Neural-network predictions (not simulated directly)

With ML-DD-RSH-CAM with spin-orbit coupling, we obtain for cubic VIn31P32 (space group P-43m) an estimated energy band gap of 1.38 eV.

Calculations on a neutral N vacancy defect in monoclinic Sr2MgN2 (space group P21/m) (N-rich conditions) with ML-DFT (r2SCAN) yield a formation enthalpy of 2.26 eV.

With ML-DFT (r2SCAN), we obtain for hexagonal C17H12O3S (space group P63mc) (remark: without LO-TO splitting) a highest phonon wavenumber at q = 0 (without LO–TO splitting) of 3218 1/cm.

Calculations on In0.8125Ga0.1875As0.5625P0.4375/In0.5Al0.5P on InP(001) with ML-HSE06 with spin–orbit coupling (remark: this method failed a lab check) yield a conduction band offset (In0.5Al0.5P relative to In0.8125Ga0.1875As0.5625P0.4375) of 0.55 eV.

With ML-DFT (r2SCAN), we obtain for a neutral N vacancy defect in trigonal HfTi2Sn3Al2O9N2 (space group P3) (N-rich conditions) a formation enthalpy of 7.04 eV.

With ML-DFT (r2SCAN), we obtain for B2 potassium bromide an estimated energy band gap of 4.89 eV.

With ML-DFT (r2SCAN), we obtain for hexagonal K2SnGe3O9 (space group P63/m) an average LTC at 300 K excluding isotope scattering, from r2SCAN Boltzmann transport calculations of 1.45 W/mK.

Calculations on P-62m TaN(10-10) on P63/mmc YSF(0001) with ML-r2SCAN+rVV10 with HSE06 band edges (remark: this method failed a lab check) yield an electron Schottky barrier of 0.68 eV.

With ML-DFT (r2SCAN), we obtain for the (110) surface of tetragonal Dy2Al (space group I4/mmm) a work function of 3.34 eV.

Calculations on monoclinic ZnGa2HfS6 (space group C2/m) with ML-hybrid DFT (HSE06) yield a clamped-ion dielectric permittivity ε(∞) of 5.81.

With an ML model of the study of adsorption in HSE06 (starting from r2SCAN's structures), we obtain for the (001) surface of orthorhombic Rh6BiZn4Ir (space group Immm) a nitrogen adsorption energy calculated with the HSE06 hybrid functional of 0.26 eV.

Calculations on monoclinic RbAuPSeS2 (space group C2/m) with ML-r2SCAN+rVV10 yield an enthalpy of formation of -0.63 eV atom⁻¹.

With ML-r2SCAN+rVV10 with HSE06 band edges, we obtain for Pt3Sn(111) on BN(0001) (layered boron nitride structure) an electron Schottky barrier of 3.77 eV.

With ML-r2SCAN with HSE06 band edges, we obtain for the TiFe/AlP(001) interface (remark: this method failed a lab check) an electron Schottky barrier of 0.53 eV.

With ML-r2SCAN+rVV10, we obtain for MgSe(100) deposited on cubic CdS(110) (remark: this method failed a lab check) an ideal work of separation (W_sep) of 0.53 J/m2.

Calculations on Sc0.58Ge0.28Mg0.14O1.57 glass with ML-DFT (r2SCAN) (remark: a learned potential made the glass) yield a formation energy per atom (ΔE_f) of -3.04 eV atom⁻¹.

Calculations on vacancy-mediated Pt self-diffusion in monoclinic Sr6Ca2Ga3IrPt4 (space group P21/m) (path: the easiest) with ML-r2SCAN on a learned potential's paths yield a migration barrier of 1.81 eV.

Calculations on Zn(0001) in contact with 4H-structured SiC(10−10) with ML-r2SCAN+rVV10 with HSE06 band edges yield an electron Schottky barrier of 1.64 eV.

With ML-DFT (r2SCAN), we obtain for monoclinic LiTl(AsO3)2 (space group C2/c) an average electron effective mass of 1.12 m₀.

With ML-r2SCAN+rVV10, we obtain for Ge0.6As0.4 glass (remark: a learned potential made the glass) a formation energy per atom (E_form) of 0.10 eV atom⁻¹.

Calculations on I4/mmm Hf3Te2(001) on Pmn21 Cu3PSe4(010) with ML-r2SCAN+rVV10 with HSE06 band edges (remark: this method failed a lab check) yield an electron Schottky barrier of 0.25 eV.

With ML-r2SCAN with HSE06 band edges, we obtain for F at the S position in orthorhombic CaSc2S4 (space group Pnma) (remark: further charges may be stable) a donor level (+/0) above E_v of 2.25 eV.

Calculations on triclinic C14H15NO (space group P-1) with ML-r2SCAN+rVV10 yield an enthalpy of formation of -0.09 eV atom⁻¹.

Calculations on Al0.75Ti0.13Ca0.07Ge0.05O1.555 glass with ML-r2SCAN+rVV10 (remark: a learned potential made the glass) yield a material density of 3.33 g/cm3.